Estimates for ideal, clean interfaces

Calculations on I41/amd Sn(110) on Fm-3m PaAs(100) with ML-r²SCAN+rVV10 yield an interfacial work of separation of 1.36 J/m².

With ML-r²SCAN+rVV10, we obtain for SrY$_2$O$_4$(100) [Pnma] covered by CoGa(111) [Pm-3m] (remark: this method failed a lab check: work of separation) an interfacial work of separation of 1.15 J/m².

With ML-r²SCAN+rVV10, we obtain for BaGeO$_3$(001) [P2$_1$2$_1$2$_1$] covered by PrH$_2$(110) [Fm-3m] (remark: this method failed a lab check: work of separation) an interfacial work of separation of 0.94 J/m².

With ML-r²SCAN+rVV10, we obtain for AlB$_2$(10-12) [P6/mmm] covered by Ac(111) [Fm-3m] an interfacial work of separation of 2.64 J/m².

With ML-r²SCAN+rVV10, we obtain for Ag(100) [Fm-3m] covered by NbB$_2$(10-11) [P6/mmm] an interfacial work of separation of 2.23 J/m².

With ML-r²SCAN+rVV10, we obtain for PtSn$_2$(110) [Fm-3m] covered by HfRu(110) [Pm-3m] an interfacial work of separation of 3.39 J/m².

Calculations on ZnAl$_2$Se$_4$(001) [I-4] covered by SrPd$_2$(100) [Fd-3m] with ML-r²SCAN+rVV10 (remark: this method failed a lab check: work of separation) yield an interfacial work of separation of 2.07 J/m².

With ML-r²SCAN+rVV10, we obtain for Ca$_2$PI(0001) [R-3m] covered by MgPdF$_6$(01-12) [R-3] an interfacial work of separation of 0.48 J/m².

With ML-r²SCAN+rVV10, we obtain for CuAlSe$_2$(101) [I-42d] covered by SrSn(010) [Cmcm] (remark: this method failed a lab check: work of separation) an interfacial work of separation of 0.86 J/m².

Calculations on SiO$_2$(100) [P4$_1$2$_1$2] covered by Nb(100) [Im-3m] with ML-r²SCAN+rVV10 (remark: this method failed a lab check: work of separation) yield an interfacial work of separation of 2.85 J/m².

With ML-r²SCAN+rVV10, we obtain for Nb$_5$Si$_3$(100) [I4/mcm] covered by Ni$_3$Si(110) [Pm-3m] an interfacial work of separation of 5.1 J/m².

With ML-r²SCAN+rVV10, we obtain for TaSb$_2$(10-1) [C2/m] covered by ZrB$_{12}$(100) [Fm-3m] an interfacial work of separation of 1.45 J/m².